Properties predicted by machine learning for real and hypothetical materials (not first-principles results).

With ML-r²SCAN+D4, we obtain for S7ScY4 (space group Cm, #8) a modulus of elasticity in shear of 43.7 GPa. Calculations on Hf8Ta9W3N8 (space group P-6m2) with ML-r²SCAN yield a modulus of elasticity in shear of 135 GPa.